Values estimated by a neural network for materials that may not exist (not simulated directly).

At the ML-r2SCAN+rVV10 level, amorphous Mo55Si29Bi13Hf3 oxide (remark: a learned potential made the glass) shows a mass density ρ$_m$ of 4.6 g cm⁻³.
At the ML-r2SCAN+rVV10 level, 33.6La$_2$O$_3$-15.7Al$_2$O$_3$-26.9GeO$_2$-23.9ZrO$_2$ glass (mol%) (remark: a learned potential made the glass) shows a mass density ρ$_m$ of 5.3 g cm⁻³.
At the ML-r2SCAN+rVV10 level, amorphous Si67Y18La10Zr5 oxide (remark: a learned potential made the glass) shows a mass density ρ$_m$ of 3.5 g cm⁻³.
According to ML-r2SCAN+rVV10, Zr$_{18}$Te$_{67}$Se$_{15}$ glass (remark: a learned potential made the glass) has a mass density ρ$_m$ of 5.4 g cm⁻³.
According to ML-r2SCAN+rVV10, In$_{0.42}$Ga$_{0.37}$Ta$_{0.21}$O$_{0.983}$N$_{0.484}$ glass (remark: a learned potential made the glass) has a mass density ρ$_m$ of 6.9 g cm⁻³.
At the ML-r2SCAN+rVV10 level, Sr$_{22}$Se$_{49}$Te$_{29}$ glass (remark: a learned potential made the glass) shows a mass density ρ$_m$ of 5.0 g cm⁻³.
According to ML-r2SCAN, Mo$_{68}$Si$_{32}$ glass (remark: a learned potential made the glass) has a mass density ρ$_m$ of 8.3 g cm⁻³.
At the ML-r2SCAN+rVV10 level, 72.4In$_2$O$_3$-19ZnO-8.6HfO$_2$ glass (mol%) (remark: a learned potential made the glass) shows a mass density ρ$_m$ of 7.0 g cm⁻³.
According to ML-r2SCAN, Fe$_{77}$Co$_{15}$B$_8$ glass (remark: a learned potential made the glass) has a mass density ρ$_m$ of 7.7 g cm⁻³.
According to ML-r2SCAN+rVV10, amorphous Ti56Zr27Hf17 oxide (remark: a learned potential made the glass) has a mass density ρ$_m$ of 5.4 g cm⁻³.
At the ML-r2SCAN+rVV10 level, 38.9Al$_2$O$_3$-61.1SiO$_2$ glass (mol%) (remark: a learned potential made the glass) shows a mass density ρ$_m$ of 2.7 g cm⁻³.
According to ML-r2SCAN+rVV10, As$_{41}$Ge$_{34}$Te$_{25}$ glass (remark: a learned potential made the glass) has a mass density ρ$_m$ of 5.2 g cm⁻³.
According to ML-r2SCAN+rVV10, 54.1ZrO$_2$-25.8Sc$_2$O$_3$-20.1HfO$_2$ glass (mol%) (remark: a learned potential made the glass) has a mass density ρ$_m$ of 5.6 g cm⁻³.
According to ML-r2SCAN+rVV10, La$_9$Sb$_6$Se$_{85}$ glass (remark: a learned potential made the glass) has a mass density ρ$_m$ of 4.7 g cm⁻³.
According to ML-r2SCAN+rVV10, amorphous B22Ba11Se67 (remark: a learned potential made the glass) has a mass density ρ$_m$ of 4.2 g cm⁻³.
At the ML-r2SCAN+rVV10 level, 79.6SiO$_2$-12.6TiO$_2$-4.7La$_2$O$_3$-3.1ZrO$_2$ glass (mol%) (remark: a learned potential made the glass) shows a mass density ρ$_m$ of 2.8 g cm⁻³.
According to ML-r2SCAN+rVV10, Sb$_{44}$Te$_{30}$Se$_{26}$ glass (remark: a learned potential made the glass) has a mass density ρ$_m$ of 5.6 g cm⁻³.
At the ML-r2SCAN+rVV10 level, AlO$_{1.286}$N$_{0.143}$ glass (remark: a learned potential made the glass) shows a mass density ρ$_m$ of 3.2 g cm⁻³.
At the ML-r2SCAN+rVV10 level, amorphous Sb41Sn35Al24 oxide (remark: a learned potential made the glass) shows a mass density ρ$_m$ of 5.7 g cm⁻³.
According to ML-r2SCAN+rVV10, amorphous Nb42W23Y19Si16 oxide (remark: a learned potential made the glass) has a mass density ρ$_m$ of 4.6 g cm⁻³.
At the ML-r2SCAN+rVV10 level, 68.4MgO-31.6Al$_2$O$_3$ glass (mol%) (remark: a learned potential made the glass) shows a mass density ρ$_m$ of 3.0 g cm⁻³.
At the ML-r2SCAN+rVV10 level, La$_{0.86}$Y$_{0.07}$B$_{0.07}$O$_{0.462}$N$_{0.692}$ glass (remark: a learned potential made the glass) shows a mass density ρ$_m$ of 5.9 g cm⁻³.
At the ML-r2SCAN+rVV10 level, Al$_{0.74}$Y$_{0.13}$B$_{0.13}$O$_{1.348}$N$_{0.101}$ glass (remark: a learned potential made the glass) shows a mass density ρ$_m$ of 3.4 g cm⁻³.
At the ML-r2SCAN+rVV10 level, amorphous Si66Al17Y17 oxynitride with 11% N (remark: a learned potential made the glass) shows a mass density ρ$_m$ of 3.0 g cm⁻³.